Neural-network predictions for possibly hypothetical materials (not calculations)

[ML-r²SCAN] Sr2AsNbF6 [C2/m]: elastic constant (C33) = 93 GPa
[ML-r²SCAN] AuGe2 [Pnnm]: interband ε2 (1.25 eV) = 25.1
[ML-r²SCAN] Ba2YBiO6 [C2/m], (101) surface, from the bulk band edges: electron affinity = 2.62 eV
[ML-r²SCAN] Sr2Ga3Ge8As3 [P3m1]: net magnetic moment = 0.000 μB/atom
[ML-r²SCAN] Ca2ScZnAs2Au5 [P3]: transverse sound speed = 1.66 km/s
[ML-r²SCAN] MgPd5In [P4/mmm]: elastic constant (C33) = 159 GPa
[ML-r²SCAN] Ca2Rh5MgSi2 [P4/mbm]: cohesive energy = 5.02 eV/atom
[ML-r²SCAN] Sr2RhZn2 [C2/m]: reflectance (550 nm) = 54.7 %